Estimates from a network trained on simulations for materials that may not exist.

At the ML-r2SCAN+rVV10 with HSE06 band edges level, PbS(100) deposited on SnSe(100) (Pnma) shows a VBM of PbS relative to SnSe of 0.17 eV.